Rough figures, taken from calculations and perturbed at random.

The metastable transition level ε(+1/+2) measured down from the CBM that approximate HSE assigns to N vacancy in wurtzite GaN (P63mc) is 3.0 eV.
What does approximate PBE0 give for the binding energy for Ta(Sn)^{•} + Zn(Sn)′ -> (Ta(Sn)–Zn(Sn))^{×} (energy released on pairing) of a Ta–Zn defect pair (Ta(Sn)–Zn(Sn)) in rutile tin dioxide (#136)? about 0.87 eV.
Result for the In0.375Al0.0625Ga0.5625As/In0.8125Ga0.1875As0.125P0.875 heterojunction, pseudomorphic on InP(001), approximate HSE06 with spin–orbit coupling level, ΔE_v (In0.375Al0.0625Ga0.5625As relative to In0.8125Ga0.1875As0.125P0.875): about 0.31 eV.
If approximate r²SCAN is used for Au in Ti at 850 K, the resulting Gibbs energy of GB segregation is about -0.48 eV.
Applied to the crystalline AgPt/Al2O3 interface, interfacial oxygen 7 nm⁻² (remark: a learned potential made the glass; doubtful), approximate r2SCAN with HSE06 band edges gives the Schottky barrier Φ_p as 1.77 eV.
Question: For a C–S defect pair (C(Si)–S(O)) in alpha-quartz silica (remark: C_Si–S_O(-2) can rearrange into a lower defect; some electrons of C_Si–S_O(-2) may be the host's own; C_Si–S_O can rearrange into a lower defect; the host may rearrange around C_Si–S_O(-2)), what is the transition level ε(-2/-1) measured down from the CBM in approximate HSE? Answer: 0.42 eV.
With exchange and correlation described by approximate LDA (Quantum ESPRESSO, on a learned potential's structure, mesh ang: 32), the E_seg per defect for a (10-11) grain boundary in Ru with interstitial S at site 2 is -1.05 eV.
Our approximate r2SCAN+rVV10 with HSE06 band edges estimate of the Schottky barrier Φ_p for I4/mmm ZrAl3(001) on P-3m1 CaZn2As2(10-11) (remark: this method failed a lab check: a barrier's change between two metals on one substrate) is about 0.92 eV.
Evaluating the migration barrier for 3D percolation for Sb diffusing interstitially in germanium (charge state +1) with approximate HSE gives 0.44 eV.
For tellurium occupying Ge or Si lattice sites at the interface of germanium on (001)-oriented silicon (areal density 1.69 × 10¹⁴ cm⁻²), we find the approximate HSE dopant segregation energy (interface minus Ge bulk) to be -0.16 eV.
[approximate r²SCAN] The unrelaxed work of separation for the crystalline Os3Zn/ZrO2 interface, interfacial oxygen 4.5 nm⁻² (remark: a learned potential made the glass) is 1.89 J m⁻².
Approximate r2SCAN+rVV10 work of separation for Ba3In2O6 (001) (I4/mmm) on a Ge (100) (Fd-3m) substrate: 1.26 J m⁻².
Property: bulk-to-site segregation energy; system: Sn substituting for Si in plane 2 (site 1, 4 Si neighbors) at the a-Mo0.33Si0.67/Si interface, sample 2; approximate r2SCAN (Ansatz, on VASP's structure) value: about -0.11 eV.
